Estimates, from a fitted model

CoAsS3's ML-estimated Debye temperature Θ_D is 252 kelvins.